Source of all values: a machine-learned model estimating the named method's output, not calculations or measurements. Some random noise has been added.

For one Cl atom in place of a host S atom and a single Cd atom replacing W on neighbouring sites in monolayer WS2 (remark: all defects neutral), surrogate HSE06 gives the pair binding energy as 2.7 eV.
The surrogate HSE06 result for the pair binding energy (neutral charge states, negative if unbound) of the nearest-neighbour pair of the S_i defect and an extra Sc atom between lattice sites in fluorite CaF2 is about 6.6 eV.
For the binding energy for a complex of N on the Te sublattice and the Ru_i defect at nearest-neighbour separation in zinc-blende ZnTe (remark: all defects neutral), the surrogate HSE06 value is 2.2 eV.
We report the surrogate HSE06 pair binding energy for an interstitial Zn atom directly beside the Mo_i defect in 3C-SiC (remark: all defects neutral) as 2.08 eV.
For reference, the surrogate HSE06 pair stabilization energy (energy saved by combining two neutral defects into a neutral complex) for one N atom in place of a host C atom with Cr at a site normally held by Si as its nearest neighbour in 3C-SiC is 2.4 eV.
With the surrogate HSE06 functional, the pair dissociation energy (energy needed to split the neutral pair into isolated neutral defects) for Cr at a site normally held by N next to one Mo atom in place of a host N atom in Si2N2O (Cmc21) works out to 1.1 eV.
